| formula | space group | method | efficiency of an ideal solar cell 0.5 μm thick by direct absorption [%] |
|---|---|---|---|
| orthorhombic Ba6Ni7F26 | Immm | ML-r²SCAN+U shifted to the HSE06 gap | 0.0 |
| K2Hg(SeO3)2 | R-3m | ML-r²SCAN shifted to the HSE06 gap | 0.0 |
| orthorhombic RbBaMg2Ga12As13 | Pnma | ML-r²SCAN shifted to the HSE06 gap | 21.4 |
| monoclinic Mn5CrO8 | Cc | ML-r²SCAN+U shifted to the HSE06 gap | 16.8 |
| Tl2InGaTeS5 | R-3 | ML-r²SCAN+rVV10 shifted to the HSE06 gap | 21.3 |
| rhombohedral Gd2Te2Se | R-3m | ML-r²SCAN shifted to the HSE06 gap | 14.8 |
| RbCuMo2O8 | P-3 | ML-r²SCAN shifted to the HSE06 gap | 8.6 |
| monoclinic Sr2MgPSe5 | Cm | ML-r²SCAN shifted to the HSE06 gap+SOC | 17.4 |